Task: estimate the ML-r²SCAN+U result for LaSm3Fe7Bi3O21 (Pm) (at 300 K).
Answer: median velocity of the phonons responsible for heat conduction 2.64 km/s

Q: What does ML-r²SCAN+U give for Mg₆ZrS₈ (Fm3̄m) (300 K)?
A: The median velocity of the phonons responsible for heat conduction is 3.39 km/s.

Task: estimate the ML-r²SCAN result for GdTaMnO₆ (R3̄m) (300 K).
Answer: median velocity of the phonons responsible for heat conduction 2.83 km/s

Task: estimate the ML-r²SCAN result for MnMo₃Pd₃Ru₉O₃₂ (P1) (300 K).
Answer: median velocity of the phonons responsible for heat conduction 3.08 km/s

Task: estimate the ML-r²SCAN+rVV10 result for Sr₂BrClF₂ (P4mm) (300 K).
Answer: median velocity of the phonons responsible for heat conduction 2.18 km/s

Task: estimate the ML-r²SCAN result for BAl3As4 (P-43m) (at 300 K).
Answer: median velocity of the phonons responsible for heat conduction 3.07 km/s

Task: estimate the ML-r²SCAN result for Cs6V3As4Se2S3 (P3) (at 300 K).
Answer: median velocity of the phonons responsible for heat conduction 1.31 km/s

Q: What does ML-r²SCAN+U give for MgAlVO₄ (P4₁22) (300 K)?
A: The median velocity of the phonons responsible for heat conduction is 5.03 km/s.

Task: estimate the ML-r²SCAN+U result for Ca₇CdIr₂O₁₂ (R32) (300 K).
Answer: median velocity of the phonons responsible for heat conduction 2.90 km/s

Task: estimate the ML-r²SCAN+U result for CuPSbO₆ (Pbcn) (300 K).
Answer: median velocity of the phonons responsible for heat conduction 2.89 km/s

Q: What does ML-r²SCAN give for UO₃ (P1̄) (300 K)?
A: The median velocity of the phonons responsible for heat conduction is 2.37 km/s.

Q: What does ML-r²SCAN give for AgNbO3 (Pnma) (at 300 K)?
A: The median velocity of the phonons responsible for heat conduction is 2.37 km/s.

Q: What does ML-r²SCAN give for YAcTeO₆ (P3̄1c) (300 K)?
A: The median velocity of the phonons responsible for heat conduction is 2.45 km/s.

Q: What does ML-r²SCAN give for ZnPd₂MnO₆ (Cmmm) (300 K)?
A: The median velocity of the phonons responsible for heat conduction is 3.45 km/s.

Q: What does ML-r²SCAN+U+rVV10 give for AlCl₃ (R3̄) (300 K)?
A: The median velocity of the phonons responsible for heat conduction is 3.05 km/s.

Q: What does ML-r²SCAN+rVV10 give for CaMo₂S₃ (P1̄) (300 K)?
A: The median velocity of the phonons responsible for heat conduction is 2.93 km/s.